Crystal  Symmetry  Functional  Interband part of Im ε(ω) at a photon energy of 3 eV
Ba₃CeCa  Cmcm  ML-r2SCAN meta-GGA  4.74